Calculated results with some random noise added

formula; symmetry; system; method; remark; result
monoclinic HfO2; P21/c; Y on Hf's site next to interstitial F; approximate hybrid DFT (HSE06); "Y_Hf–F_i can rearrange into a lower defect; F_i can rearrange into a lower defect"; pair binding energy for EF at the CBM (positive = bound) 0.16 eV
hexagonal gallium nitride; -; C-S pair (C_N–S_N); approximate hybrid DFT (HSE06); -; pair binding energy for neutral defects (positive = bound) 2.64 eV
monoclinic ordered Hf0.5Zr0.5O2; Pc, #7; Ga-Sc pair (Ga_Hf–Sc_Hf), chemically ordered alloy; approximate hybrid DFT (HSE06); -; pair binding energy for EF at midgap (positive = bound) 0.1 eV
zinc-blende gallium arsenide; -; B-S pair (B_Ga–S_As); approximate hybrid DFT (HSE06); -; pair binding energy for EF at the CBM (positive = bound) -0.1 eV
α-quartz SiO2; P3221; C on Si's site next to a vacancy of Si; approximate hybrid DFT (HSE06); "C_Si–v_Si(-4) may not be converged; C_Si–v_Si can rearrange into a lower defect; v_Si(-4) may not be converged"; pair binding energy for (C_Si-V_Si) (q = -4) from C_Si (q = 0) + V_Si (q = -4) (positive = bound) 0.97 eV
4H-SiC; P63mc; B on C's site next to P on Si's site; approximate hybrid DFT (HSE06); -; pair binding energy for (B_C-P_Si) (q = 0) from B_C (q = -1) + P_Si (q = +1) (positive = bound) 0.76 eV